Th3P4 (space group P4/nmm), (112) surface / ML-r²SCAN / surface energy: 1.03 J/m2
ZrO$_{2}$ (space group Fm$\bar{3}$m), (111) facet, from the bulk band edges / ML-r²SCAN / ionization energy: 7.16 eV
Ca$_{3}$Si$_{2}$P$_{4}$ (space group P2$_{1}$/c), one silicon and one phosphorus atom with their lattice sites swapped, charge: 0 / ML-r²SCAN / energy to exchange two nearby atoms: 2.16 eV
AuBS2 (space group I-42d), I on S's site / ML-r2SCAN+rVV10 with HSE06 band edges (remark: further charges may be stable) / transition level above valence band (+1/0): 1.92 eV
amorphous Sn$_{63}$Pt$_{24}$P$_{13}$ / ML-r²SCAN (remark: a learned potential made the glass) / density: 8.31 g/cm³
junction between Ge and Zn$_{x}$Cd$_{1-x}$S (x = 0.4375) grown on GaAs(001) / ML-HSE06 with spin–orbit coupling (remark: this method failed a lab check) / hole barrier from the first layer into the second: 1.99 eV
amorphous 58ZrO$_{2}$·33GeO$_{2}$·9MgO / ML-r2SCAN+rVV10 (remark: a learned potential made the glass) / Young's modulus: 114 GPa
SrTa$_{2}$O$_{6}$ (space group C222$_{1}$), migration of the oxygen vacancy, ion charge: -2, path: the easiest / ML-r2SCAN on a learned potential's paths / migration barrier: 0.93 eV
CdV$_{4}$O$_{10}$ (space group Amm2) / ML-r2SCAN+U / hole mass: 7.2 m_e
Cr$_{3}$Rh$_{5}$ (space group P321) / ML-r²SCAN / energy of formation: -0.13 eV/atom
amorphous Al$_{49}$Ge$_{51}$ / ML-r2SCAN with HSE06's shift (remark: a learned potential made the glass; this method failed a lab check) / predicted Tauc gap: 1.30 eV
amorphous Hf46Ta40In14 oxide / ML-r2SCAN+rVV10 (remark: a learned potential made the glass) / density: 8.48 g/cm³
CdTe (001)–HfW$_{2}$ interface / ML-r²SCAN / interface energy: 0.98 J/m²
Ba (110) bonded to Si$_{3}$N$_{4}$ (10$\bar{1}$0) (β-silicon nitride structure) / ML-r2SCAN+rVV10 with HSE06 band edges / electron barrier: 3.09 eV
Ba2RaBr6O18 (space group Pbcm) / ML-HSE / electronic permittivity: 2.95
PbHg15Cd16O32 (space group Pmn21) / ML-r²SCAN / shear modulus: 15.7 GPa
amorphous Y0.7Nb0.3O1.8 on monolayer WS2 / ML-r2SCAN with hybrid band edges (remark: a learned potential made the glass; this method failed a lab check) / electron barrier: 2.10 eV
Al$_{2}$SiO$_{5}$ (space group C2/c), interstitial helium / an ML model of the study of a defect (r2SCAN, against HSE06's band edges) (remark: further charges may be stable) / defect's formation energy in mid-gap, under the growth that favours it: 3.60 eV
PdSiSe$_{3}$ (space group Cmmm), neutral selenium vacancy, Se-rich conditions / ML-r2SCAN+rVV10 / defect formation energy: 2.18 eV
SrAgScSe3 (space group P21/m), Ru on Sc's site / ML-HSE (remark: further charges may be stable) / transition level above valence band (+1/0): 0.12 eV
ordered Mg$_{0.5}$Hg$_{0.5}$O (space group R$\bar{3}$m) / ML-r²SCAN / electronic permittivity: 4.70
crystalline CaMoC$_{2}$/a-ZrO$_{2}$ interface, interfacial oxygen 7 nm⁻² / ML-r²SCAN (remark: a learned potential made the glass; this method failed a lab check) / effective work function: 3.77 eV
AuAl$_{2}$ (111)–1L-ZrNCl interface / ML-r2SCAN+rVV10 / unrelaxed work of separation: 0.36 J/m²
hexagonal Ru (0001)/β-SiB$_{3}$ (110) / ML-r2SCAN+rVV10 with HSE06 band edges (remark: this method failed a lab check) / electron barrier: 0.92 eV